Surrogate-model predictions

ML-DFT-HSE06 predicts that a pair made of vanadium in an interstitial position and a substitutional N impurity at the O site in bixbyite indium sesquioxide (remark: shallow levels aren't counted) has an E_c − ε(2+/4+) of 2.02 eV.

ML-estimated DFT-HSE06 predicts that Ge on C's site next to a vacancy of C in C (Fd-3m) (remark: shallow levels aren't counted) has an E_c − ε(2-/-) of 2.26 eV.

estimated DFT-HSE06 gives a pair made of a substitutional Si impurity at the O site and a substitutional N impurity at the O site in monoclinic hafnium dioxide (remark: shallow levels aren't counted) an E_c − ε(-/+) of 2.17 eV.

ML-estimated DFT-HSE06 predicts that a pair made of a vacant In site and a substitutional Ge impurity at the Zn site in indium gallium zinc oxide (P2/m) (compositionally ordered alloy) (remark: shallow levels aren't counted) has an E_c − ε(0/2+) of 2.26 eV.

estimated DFT-HSE06 gives Al on Ti's site next to S on O's site in anatase TiO2 (I41/amd) (remark: shallow levels aren't counted) an E_c − ε(5+/7+) of 2.42 eV.

ML-estimated DFT-HSE06 predicts that a pair made of Cr in an interstitial position and Cr in an interstitial position in diamond cubic elemental silicon (Fd-3m) (remark: shallow levels aren't counted) has an E_c − ε(0/+) of 0.15 eV.

ML-DFT-HSE06 gives a pair made of a substitutional W impurity at the Ca site and a substitutional B impurity at the Ca site in calcium difluoride (Fm-3m) (remark: shallow levels aren't counted) an E_c − ε(-/0) of 2.08 eV.

surrogate DFT-HSE06 predicts that a pair made of a substitutional Sr impurity at the Cd site and a substitutional As impurity at the Te site in zinc blende cadmium(II) telluride (F-43m) (remark: shallow levels aren't counted) has an E_c − ε(-/+) of 1.24 eV.

estimated DFT-HSE06 predicts that a pair made of a substitutional Na impurity at the Si site and a substitutional Cl impurity at the C site in 4H-carborundum (P63mc) (remark: shallow levels aren't counted) has an E_c − ε(2-/-) of 0.24 eV.

ML-predicted DFT-HSE06 gives a pair made of a substitutional Na impurity at the Mg site and a substitutional C impurity at the O site in rock salt magnesium monoxide (remark: shallow levels aren't counted) an E_c − ε(3+/5+) of 5.2 eV.

ML-predicted DFT-HSE06 predicts that a pair made of a substitutional Zr impurity at the Ga site and a substitutional C impurity at the In site in CuAu-type InGaAs2 (compositionally ordered alloy) (remark: shallow levels aren't counted) has an E_c − ε(+/2+) of 0.09 eV.

ML-DFT-HSE06 gives Si on Se's site next to interstitial H in zinc-blende ZnSe (F-43m) (remark: shallow levels aren't counted) an E_c − ε(-/0) of 1.44 eV.